## TaNbMo2 [F-43m]
ML-r2SCAN results
opaque-surface solar absorptance α_sol: 32.6 %

## eulytite-type Bi4Ge3O12, indium on the bismuth site (In_Bi), in the growth environment that most promotes this defect
ML-r2SCAN with HSE06 band edges results
remark: further charges may be stable
formation energy E_f of the defect with charge -1 for a Fermi level at the top of the valence band: 4.57 eV

## PdAl4Ge [I41/amd]
ML-r2SCAN results
daylight transmittance of a 10 nm film: 11.7 %

## AgYF5 [C2/c, No. 15]
ML-r2SCAN+U and HSE06 results
ε_ionic: 4.7